Estimates, from a fitted model

For each compound: ML-estimated electrical resistivity ρ [μΩ-cm]; ML-estimated Debye temperature θ_D [K]; ML-estimated shear modulus G [GPa]; ML-estimated point of fusion [K]; ML-estimated thermal conductivity [W m⁻¹ K⁻¹]
NdAl0.66Si1.34 57 375 49.3 1600 15.1
Pt2GaSi 51 271 62 1300 16.7
GdGe2Tm2 116 264 49.4 2100 5.4
Zr2Zn 52 309 43.3 1500 17.6
PrB2Ru2C 64 418 85 2000 17.9
As4Cr3Y 314 352 57 1600 3.84
Mn0.05W0.95 12.5 372 152 3200 69
Nd3SnO 72 235 36.5 1900 11.6
Ag3P 26.5 203 25.1 950 26.3